Predictions of a model fitted to DFT for real and hypothetical materials

With ML-HSE, we obtain for the potassium chloride K6Cl5 (space group C2/m, no. 12) an estimated bandgap of 0.0 eV. With ML-r2SCAN+rVV10, we obtain for the titanium diselenide/monolayer platinum ditelluride contact an unrelaxed work of separation W_sep of 0.3 J/m2. With ML-r²SCAN, we obtain for the strontium calcium oxide Sr2Ca2O3 (space group P42/mbc, no. 135) a shear modulus of 37 GPa. With ML-HSE, we obtain for amorphous Si0.54Sr0.39Ti0.07Ox (remark: a learned potential made the glass) an estimated band gap (tail states included) of 4.8 eV. Calculations on Pmmn TaNi3(010) on I-42d AgPC2(100) with ML-r2SCAN+rVV10 with HSE06 band edges (remark: this method failed a lab check) yield an electron Schottky barrier of 1.4 eV. Calculations on a neutral Se vacancy in Mo32SeS63 (space group P3m1) (Se-rich) with ML-r²SCAN yield a formation energy E_f of 2.7 eV. With ML-r²SCAN, we obtain for Br solute in Cu at 550 K a grain-boundary segregation free energy ΔG_seg of -1.1 eV. Calculations on a zirconium(0001)/strontium orthotitanate (001) (K2NiF4 type) stack with ML-r2SCAN+rVV10 (remark: this method failed a lab check) yield a work of separation W_sep of 1.7 J/m2. With ML-r2SCAN, quasi-harmonic to first order, we obtain for the calcium zinc sulfide Ca4ZnS5 (space group R3m, no. 160) a mean linear thermal expansion coefficient at 300 K from r2SCAN of 8 ppm/°C. Calculations on the rubidium thallium silver iodide RbTlAg2I4 (space group I222, no. 23) with ML-r2SCAN+rVV10 yield a hole effective mass of 0.7 m0. Calculations on the barium hafnium nickel arsenide BaHfNiAs2 (space group I-4m2, no. 119) with ML-HSE yield an estimated bandgap of 0.1 eV. With ML-r²SCAN, we obtain for an Al2Si2O7(114) slab (space group P21/c, no. 14) (from the bulk band edges) a valence band maximum below the vacuum level of 8.6 eV. With ML-r²SCAN, we obtain for the a-HfO2–Sr3Hf interface (remark: a learned potential made the glass; this method failed a lab check) an effective work function of 3.2 eV. Calculations on Mg7As3H35C24N2 (space group P-1, no. 2) with ML-r2SCAN+rVV10 yield a hole effective mass of 6 m0. With ML-HSE, we obtain for BiInTe2Cl14O2 (space group Pnma, no. 62) an estimated bandgap of 3.7 eV. With ML-r2SCAN with HSE06 band edges, we obtain for a silicon-on-aluminum antisite defect in Al4SiO8 (space group C2/m, no. 12) (growth conditions most conducive to defect formation) (remark: further charges may be stable) a formation energy (E_F = E_g/2) of 0.1 eV. With ML-r²SCAN, we obtain for the (001) surface of Tl2Pt(SeO4)2·6H2O (space group P21/c) a specific surface energy of 0.2 J/m2. With ML-r²SCAN, we obtain for Yb3Si5 on an InGaP2(001) substrate a specific interfacial energy of -0.1 J/m2. With ML-r2SCAN+rVV10, we obtain for In4Ba5Te4Se7 (space group Imm2, no. 44) (for T = 300 K) an isotopically pure lattice thermal conductivity of 0.9 W/(m·K). With ML-r2SCAN with HSE06's shift, we obtain for amorphous Si-Zn-Mg-O-N (cation ratio Si:Zn:Mg = 88:7:5, N/(N+O) = 0.38) (remark: a learned potential made the glass; this method failed a lab check) an estimated Tauc-plot optical bandgap of 4.9 eV. Calculations on LaB6 on ZnTe(001) with ML-r2SCAN with HSE06 band edges (remark: this method failed a lab check) yield an electron Schottky barrier of 1.0 eV. Calculations on aluminum at the hafnium position in ordered BaHf0.5Ti0.5O3 (space group P4mm, no. 99) with ML-r2SCAN with HSE06 band edges (remark: further charges may be stable) yield a (0/−) acceptor level above the valence band of 0.7 eV. Calculations on P4/mmm TiAl(001) on Pm-3m SrTiO3(100) with ML-r2SCAN+rVV10 with HSE06 band edges (remark: this method failed a lab check) yield an electron Schottky barrier of 0.1 eV. With ML-r²SCAN, we obtain for the a-HfO2–HfBe interface (remark: a learned potential made the glass; this method failed a lab check) an effective work function of 3.5 eV. Calculations on the AlAs0.9375P0.0625/In0.5Al0.5P heterojunction on GaAs(001) with ML-HSE06 + spin-orbit coupling (remark: this method failed a lab check) yield a valence band lineup (first layer measured from the second layer) of 0.2 eV. With ML-r²SCAN, we obtain for SrPoO3 (space group Pna21) a shear modulus of 29 GPa. With ML-r²SCAN, we obtain for Pt3Zn on BAs(001) a specific interfacial energy of 0.4 J/m2. With ML-r2SCAN with HSE06 band edges, we obtain for Li vacancy in LiBe2AlS4 (space group Pc) (in the growth that favours it most) (remark: further charges may be stable) a formation energy (E_F = E_g/2) of 0.0 eV. Calculations on the Ca0.5Pb0.5ZrO3/strontium stannate heterojunction on SrHf0.5Ge0.5O3(001) with an ML model of a dielectric-dependent hybrid + spin-orbit coupling (remark: this method failed a lab check) yield a valence band lineup (first layer measured from the second layer) of 1.9 eV. With ML-r²SCAN, we obtain for the a-ZrO2–crystalline Nb3V interface (remark: a learned potential made the glass; this method failed a lab check) an effective work function of 3.6 eV. Calculations on the monoclinic magnesium metavanadate (001)/cubic barium stannate (110) heterojunction with ML-r2SCAN+rVV10 with HSE06 band edges yield a valence band lineup (film measured from the substrate) of 0.0 eV. With ML-r²SCAN, we obtain for Al solute in Au at 800 K a grain-boundary segregation free energy ΔG_seg of -0.3 eV.